Within ML-r2SCAN+rVV10, GeHfLiNaO5 (P21, #4) is found to have a hole mass of 3.4 m_0.
amorphous Ga79Ti14Si7 oxide was studied in ML-r2SCAN+rVV10 (remark: a learned potential made the glass), where its tensile modulus equals 108 GPa.